Output of a DFT surrogate for known or invented materials:

ML-DFT-r2SCAN run on Er6Ni2Sn (Immm) finished: energy of formation = -0.4 eV/atom
ML-r2SCAN+D3 run on amorphous As32Si12S33Se23 (remark: a learned potential made the glass) finished: estimated gap without tail states = 2.1 eV
ML-DFT-r2SCAN run on N2Nb2Ru5Ta (P4/mbm) finished: plasma frequency = 3.3 eV
ML-r2SCAN+rVV10 run on N2Na2Ti(11-1) slab (C2/c) finished: surface energy = 1.0 J/m2
ML-DFT-r2SCAN run on CuO5Sr4 (C2/m) finished: mean electron mass = 10 m_e
ML-RPBE run on Cu2InZr(10-10) slab (P6_3/mmc) finished: adsorption energy of N by RPBE = -1.3 eV
ML-DFT-r2SCAN run on AuIn2Rh2 (P4/mbm) finished: estimated band gap = 0.0 eV
ML-r2SCAN+rVV10 run on Bi (0001) on a SnF4 (001) substrate (remark: this method failed a lab check) finished: work of separation = 0.3 J/m²